Ba0.99Sr0.01Y2NiO5 (#71); ML-estimated fundamental band gap; 2.8 electronvolts
As0.66Se0.34; ML-estimated fundamental band gap; 1.3 electronvolts
Rb2NaBiCl6; ML-estimated fundamental band gap; 3.1 electronvolts
CuLa3O7Si; ML-estimated fundamental band gap; 3.2 electronvolts
Ta2As3S11N; ML-estimated fundamental band gap; 1.9 electronvolts
V12Al2Ge3O27; ML-estimated fundamental band gap; 1.2 electronvolts
AgCu2PS4; ML-estimated fundamental band gap; 2.1 electronvolts
BaHfP2O8; ML-estimated fundamental band gap; 6.6 electronvolts